* CdMnGeO4 (Imma), at 300 K: ML-r2SCAN+U isotopically pure lattice thermal conductivity 7.6 W/(m·K)